# Surrogate-model predictions for real and hypothetical materials (not calculations)

compound & space group & system & method & remark & result \\
\hline
HgBeSiO$_4$ & I$\bar{4}$, #82 & - & ML-DFT-r2SCAN & - & mean electron mass 0.44 m_e \\
Zn$_{0.3125}$Cd$_{0.6875}$S$_{0.25}$Se$_{0.5625}$Te$_{0.1875}$–Al$_x$Ga$_{1-x}$Sb (x = 0.375) heterointerface on GaSb(001) & - & - & ML-HSE06 with spin–orbit coupling & this method failed a lab check & electron barrier from the first layer into the second 0.84 eV \\
cubic SiGe(110)/hexagonal ZnO(10$\bar{1}$0) heterojunction & - & - & ML-r2SCAN+rVV10 with HSE06 band edges & - & valence offset (film less substrate) 2.56 eV \\
V$_6$PdAs & Pm$\bar{3}$, #200 & - & ML-DFT-r2SCAN & - & bulk modulus 186 GPa \\
Zn7Cu23AgPt9 & Fm-3m & - & ML-DFT-r2SCAN & - & predicted band gap 0.00 eV \\
Ce(001)–spinel-structured MgAl$_2$O$_4$(001) interface & - & - & ML-r2SCAN+rVV10 & this method failed a lab check & work of separation 0.99 J/m² \\
AcCuNi$_2$ & P$\bar{1}$, #2 & (1$\bar{1}$1)-oriented surface & ML-DFT-PBEsol & - & surface energy 1.25 J/m2 \\
monoclinic ZnV$_2$O$_6$(201) grown on hexagonal Si$_3$N$_4$(10$\bar{1}$0), lattice match 3 & - & - & ML-r2SCAN+rVV10 & this method failed a lab check & work of separation 1.80 J/m² \\
Mn$_2$Nb$_2$In$_2$Ni$_2$C$_3$N$_3$ & C2/m, #12 & - & ML-DFT-r2SCAN & - & bulk modulus 147 GPa \\
ScGaP$_6$N$_{12}$ & I$\bar{4}$, #82 & (130)-oriented surface & ML-DFT-r2SCAN & - & ionization energy 5.83 eV \\
SrGa$_3$N$_3$Cl$_{10}$ & P$\bar{1}$, #2 & (100)-oriented surface, from the bulk band edges & ML-DFT-HSE06 & - & ionization energy 8.55 eV \\
Be$_2$Sn$_2$As$_3$P & C2, #5 & (10$\bar{1}$)-oriented surface, from the bulk band edges & ML-DFT-HSE06 & - & ionization energy 5.31 eV \\
MgMnVO$_4$ & C222$_1$, #20 & (201)-oriented surface & ML-DFT-r2SCAN & - & surface energy 1.13 J/m2 \\
AgCl3 & C2/c & - & ML-r2SCAN+rVV10 & - & predicted band gap 0.64 eV \\
amorphous 62.1ZnO-29Ga$_2$O$_3$-9In$_2$O$_3$ (mol%) & - & - & ML-DFT-r2SCAN & a learned potential made the glass & static dielectric constant 12.6 \\
VCrAl & I4mm, #107 & - & ML-r2SCANh & - & predicted band gap 0.06 eV \\